ML estimates:

With ML-r2SCAN on a learned potential's paths, we obtain for V_Zn migration in YMgZnAlSe5 (space group P3m1, No. 156) (ion charge: 1, path: the easiest) an E_mig of 0.98 eV.